compound; space group; system; functional; remark; result
melt-quenched amorphous As₉Ge₄₂Te₄₉; -; -; ML-r²SCAN; a learned potential made the glass; static relative permittivity 28
La₄Al₇Fe₂CuGe₂; P1, no. 1; -; ML-r²SCAN; -; bulk elastic modulus 75 GPa
amorphous Si84Mg12Ta4 oxide; -; -; an ML model of a learned potential; -; density 2.5 g/cm³
TaMnCoRu; F-43m; -; ML-r²SCAN; -; predicted band gap Eg 0.0 eV
Ta₂O₅(100)–Pt₃Sn(111) interface; -; -; ML-r2SCAN+rVV10 with HSE06 band edges; -; electron Schottky barrier 1.0 eV
Sr2CrTaO6; C2/m; (11-2) surface; ML-r2SCAN+U; -; ionisation energy 5.1 eV
Ba₂AgGa₃Ge₄; P4̄m2, no. 115; point defect V(Ga)⁰, Ga-rich; ML-r²SCAN; -; formation energy 0.3 eV
SnTe; R3m; Sn migration by the vacancy mechanism, charge: 2, path: the easiest; ML-r2SCAN+rVV10 on a learned potential's paths; -; migration barrier 1.2 eV
CaBi₄Te₅; P222₁, no. 17; -; ML-r2SCAN+rVV10; -; plasma frequency ωp 3.0 eV
LaOF; P4/nmm; O vacancy; ML-r2SCAN with HSE06 band edges; further charges may be stable; (+/0) donor level above the valence band 4.7 eV
MoTaN₂(100) slab; P4/mmm, no. 123; -; ML-r²SCAN; -; surface formation energy 1.8 J m-2
Ta₅InB₂; I4/mcm, no. 140; -; ML-r²SCAN; -; bulk elastic modulus 215 GPa
Cs₄Zr₅O₁₂; Pban, no. 50; -; ML-r2SCAN+rVV10; -; rigidity modulus 31 GPa
Ge₈H₁₄Cl₂N₂O₂; R3m, no. 160; -; ML-r2SCAN+rVV10; -; predicted band gap Eg 2.9 eV
CrB-type ThCo(010) slab; -; -; ML-r²SCAN; -; work function 2.7 eV
Ta₂In₅Te₃P₄(101) slab; Pm, no. 6; -; an ML model of the study of adsorption in HSE06 (starting from r2SCAN's structures); -; OH adsorption energy (HSE06) -0.6 eV
yttrium fluoride; P3̄c1, no. 165; point defect Fᵢ; ML-HSE06; further charges may be stable; (0/-) acceptor level above the valence band 2.3 eV
Ca₃Ti₂S₇(010) slab; Cmc2₁, no. 36; from the bulk band edges; ML-HSE06; -; ionisation energy 6.2 eV
LaIr₂B₂(111) slab; Fddd, no. 70; -; ML-r²SCAN; -; work function 3.0 eV
1L Bi₂Te₃ contacted by Pb(110); -; -; ML-r2SCAN+rVV10; -; ideal work of separation (unrelaxed) 0.5 J m-2
Zr24Co7Mo8Ir; C2/m; (110) surface; ML-r²SCAN; -; surface formation energy 2.0 J m-2
hexagonal Ti₂InN(0001) on rhombohedral perovskite PrAlO₃(101̄4); -; -; ML-r2SCAN+rVV10; this method failed a lab check; ideal work of separation 2.4 J m-2
B5AsN4; P21; -; ML-r2SCAN+rVV10; -; conduction-band effective mass 0.5 m_0
Cs₂Rb₄TiNi₂C₆O₁₈; R3̄m, no. 166; -; ML-r²SCAN; -; bulk elastic modulus 46 GPa